Er3FeSi3 [C2/m, No. 12]
functional: ML-r2SCAN meta-GGA
intrinsic resistivity at 300 K: 109 uOhm cm

P3121 BeF2(10-11) on C2/m Sc2Si2O7(010)
functional: ML-r2SCAN+rVV10
remark: this method failed a lab check
ideal work of separation: 1.45 J m⁻²

a-Ge35P21Te44 (at.%)
functional: ML-r2SCAN with HSE06's shift
remark: a learned potential made the glass; this method failed a lab check
estimated optical band gap Eg from the Tauc plot: 0.39 eV

KLiZn3O4 [Cm, No. 8]
functional: ML-r2SCAN meta-GGA
compression modulus: 96 GPa

a-(Al2O3)0.295(SiO2)0.561(Y2O3)0.072(Ta2O5)0.072
functional: ML-r2SCAN meta-GGA
remark: a learned potential made the glass
estimated band gap (tail states included): 4.17 eV

a-Ga14As44Te13Se29 (at.%)
functional: ML-r2SCAN+D3
remark: a learned potential made the glass
per-atom formation energy: -0.12 eV per atom

a-Si0.77Ba0.23O1.31N0.31
functional: ML-r2SCAN+rVV10
remark: a learned potential made the glass
Young's modulus: 72 GPa

MgCa5O6 [C2/m, No. 12], (111) surface plane, from the bulk band edges
functional: ML-r2SCAN meta-GGA
VBM depth below vacuum: 4.36 eV